| Formula | Symmetry | System | Theory | Remark | Result |
|---|---|---|---|---|---|
| MoCaSbI6 | P3 | - | ML-r2SCAN+rVV10 | - | predicted Eg 1.90 eV |
| Nb4CN2 | I4/mmm | (001) surface | ML-DFT-PBEsol | - | work function Φ 3.20 eV |
| elemental tin | P4_132 | dilute-limit Sc incorporation | ML-DFT-r2SCAN | - | solution energy E_sol (elemental solute reference) -0.27 eV |
| Ba2SrO3 | Immm | K_Ba, in the growth that favours it most | ML-r2SCAN with HSE06 band edges | further charges may be stable | formation energy with the Fermi level at midgap -0.81 eV |
| β-AlGaO3/β-Al1.5Ga0.5O3 heterostructure, strained to β-Al0.5Ga1.5O3 (010) | - | - | an ML model of a dielectric-dependent hybrid with spin–orbit coupling | this method failed a lab check | conduction band offset (second layer relative to the first layer) 0.39 eV |
| Ba5Al4Hg15Au4 | P3 | - | ML-DFT-r2SCAN | - | compression modulus 46.5 GPa |
| orthorhombic Ag2SeO4(011) with a matlockite-type PbBrF(001) overlayer | - | - | ML-r2SCAN+rVV10 | this method failed a lab check | work of interfacial separation 0.41 J m-2 |
| amorphous Si51Al28Sc21 oxynitride with 10% N | - | - | an ML model of a learned potential | - | ρ_mass 2.76 g/cc |
| amorphous Al54Si24Sc22 oxide | - | - | ML-DFT-r2SCAN | a learned potential made the glass | formation energy per atom -3.19 eV per atom |
| In2O3-TiO2-ZnO glass (35.9 mol% TiO2 and 7.8 mol% ZnO, balance In2O3) | - | - | ML-r2SCAN+rVV10 | a learned potential made the glass | formation energy per atom -2.18 eV per atom |
| Te0.59Si0.41O2 glass | - | - | ML-r2SCAN with HSE06's shift | a learned potential made the glass; this method failed a lab check | predicted Tauc-plot optical bandgap 3.73 eV |
| interface between a-Mg0.7Be0.3O and InAs | - | - | ML-r2SCAN with hybrid band edges | a learned potential made the glass; this method failed a lab check | conduction band offset (insulator relative to the semiconductor) 3.35 eV |
| GaSBr7 | Pc | P_S | an ML model of the study of a defect (r2SCAN+rVV10, against HSE06's band edges, with one trapped carrier's self-interaction removed) | further charges may be stable | defect formation energy E_f (EF at midgap, most favorable chemical potentials) 0.95 eV |
| MoRhIrB6 | Ama2 | - | ML-DFT-r2SCAN | - | formation energy from the elements -0.30 eV per atom |
| Sn0.8Zn0.08In0.06Al0.06O1.86 glass | - | - | ML-r2SCAN+rVV10 | a learned potential made the glass | mass density ρm 6.41 g/cc |
| As36Sb21Se43 glass | - | - | ML-r2SCAN+D3 | a learned potential made the glass | formation energy per atom -0.03 eV per atom |
| Nb3Au2 on GaN(000-1) | - | - | ML-DFT-r2SCAN | - | interface energy per unit area 1.02 J m-2 |
| Li5Nd4Si4O16F | C2/c | Zr_Nd, in the growth that favours it most | ML-r2SCAN with HSE06 band edges | further charges may be stable | formation energy with the Fermi level at midgap -0.12 eV |
| Ba3Mg9Ni6Pt2 | Pm-3m | - | ML-DFT-r2SCAN | - | predicted Eg 0.00 eV |
| InNbF8 | P-1 | - | ML-DFT-r2SCAN | - | effective mass of electrons 16.5 mₑ |
| amorphous Si66B21P13 oxide | - | - | ML-r2SCAN with HSE06's shift | a learned potential made the glass; this method failed a lab check | predicted Tauc-plot optical bandgap 8.02 eV |
| Sb2Ag17 | R-3m | - | ML-DFT-r2SCAN | - | unscreened plasma frequency 5.07 eV |
| S73Sn27 glass | - | - | an ML model of a learned potential | - | ρ_mass 3.19 g/cc |
| AuIn2 on BAs(001) | - | - | ML-r2SCAN with HSE06 band edges | this method failed a lab check | Schottky barrier Φn 1.38 eV |